{"compound": "crystalline W3ScN4 on amorphous ZrO2", "method": "ML-r2SCAN", "remark": "a learned potential made the glass", "W_sep (unrelaxed) [J/m^2]": 2.54}
{"compound": "Ba2SeO5", "space_group": "I4mm", "method": "ML-r2SCAN", "high-frequency dielectric constant ε_∞ (r2SCAN)": 3.15}
{"compound": "non-crystalline Hf-Al-O-N (cation ratio Hf:Al = 95:5, N/(N+O) = 0.4)", "method": "ML-r²SCAN+rVV10", "remark": "a learned potential made the glass", "Young modulus [GPa]": 166}
{"compound": "ZnSi24Bi7Au16", "space_group": "Pma2, orthorhombic", "method": "ML-r2SCAN", "bulk resistivity at room temperature [μΩ cm]": 45.2}
{"compound": "AlAs0.375P0.625/In0.25Al0.75P interface on AlP(001)", "method": "ML-HSE06 + spin-orbit coupling", "remark": "this method failed a lab check", "conduction-band offset (second layer minus the first layer) [eV]": 0.07}
{"compound": "BeMoB4C16N16(01-11) surface", "space_group": "P-3m1, trigonal", "method": "ML-r²SCAN+rVV10", "specific surface energy [J/m^2]": 0.28}
{"compound": "CrTi5Ta18O36", "space_group": "P3, trigonal", "method": "ML-r²SCAN+U", "shear modulus G [GPa]": 83}
{"compound": "Zn2PdSi2(10-10) surface", "space_group": "P63/mmc, hexagonal", "method": "ML-r2SCAN", "WF [eV]": 4.49}
{"compound": "In0.25Al0.75As0.75Sb0.25/Al0.6875Ga0.3125As0.25Sb0.75 on InP(001)", "method": "ML-HSE06 + spin-orbit coupling", "remark": "this method failed a lab check", "conduction-band offset (second layer minus the first layer) [eV]": 0.09}
{"compound": "Cr4Se3", "space_group": "Pm-3m, cubic", "method": "ML-r2SCAN", "formation energy from the elements [eV/atom]": -0.41}
{"compound": "C10H8Cl2O4", "space_group": "P-1, triclinic", "method": "ML-r²SCAN+rVV10", "electron band mass [m₀]": 4.6}
{"compound": "non-crystalline ZnGeInOx (Zn:Ge:In = 60:34:6)", "method": "ML-r²SCAN+rVV10", "remark": "a learned potential made the glass", "Young modulus [GPa]": 84}
{"compound": "In", "space_group": "I4/mmm, tetragonal", "system": "dilute limit of Ge doping", "method": "ML-r2SCAN", "ΔH_sol (elemental solute reference) [eV]": 0.75}
{"compound": "CaMgZnP2", "space_group": "P3m1", "system": "Zn migration by the vacancy mechanism, charge: 2, path: the easiest", "method": "ML-r²SCAN+rVV10 on a learned potential's paths", "migration barrier [eV]": 1.28}
{"compound": "Mo6MnGa", "space_group": "Pm-3, cubic", "method": "ML-r²SCAN, quasi-harmonic to first order", "mean linear thermal expansion coefficient at 300 K from r2SCAN [10⁻⁶/K]": 6.6}
{"compound": "monolayer MoSe2 covered by a-Nb2O5", "method": "ML-r²SCAN with hybrid band edges", "remark": "a learned potential made the glass; this method failed a lab check", "conduction-band offset (insulator minus the semiconductor) [eV]": -0.14}
{"compound": "LaSbO4", "space_group": "I41/a, tetragonal", "method": "ML-r²SCAN+rVV10, averaged at 300 K", "avg. m_h* [m₀]": 6.1}
{"compound": "CdCaMgSbP", "space_group": "Cmc21, orthorhombic", "method": "ML-r²SCAN+rVV10", "formation energy from the elements [eV/atom]": -0.81}
{"compound": "ordered CdTe0.25S0.75", "space_group": "P-43m, cubic", "system": "Cd diffusing interstitially, ion charge: 2, path: the easiest", "method": "ML-HSE06 on a learned potential's paths", "migration barrier [eV]": 0.46}
{"compound": "ScLaPd2", "space_group": "Fm-3m, cubic", "method": "ML-r2SCAN", "predicted band-gap energy [eV]": 0.00}
{"compound": "GaMoSbO6(110) surface", "space_group": "P42nm, tetragonal", "method": "ML-r2SCAN", "specific surface energy [J/m^2]": 0.98}
{"compound": "Al31Ge16AcS16", "space_group": "P2, monoclinic", "method": "an ML model of an optimally tuned hybrid with spin-orbit coupling", "predicted band-gap energy [eV]": 1.64}
{"compound": "non-crystalline Al–Si–Te–Se (23 at.% Al, 19 at.% Si, 31 at.% Te and 27 at.% Se)", "method": "ML-r2SCAN", "remark": "a learned potential made the glass", "low-frequency dielectric constant": 9.9}
{"compound": "Mg2CaP4", "space_group": "Fdd2", "system": "Ca and Mg on each other's sites, charge: 0", "method": "ML-r²SCAN+rVV10", "antisite pair formation energy (nearby sites) [eV]": 0.96}